Output of a DFT surrogate (not calculations)

With ML-HSE06 with spin–orbit coupling, we obtain for the interface of CdSe with Ga0.4375In0.5625As, (001) orientation, at the in-plane lattice constant of InP (remark: this method failed a lab check) a VBM of CdSe relative to In0.5625Ga0.4375As of -0.71 eV.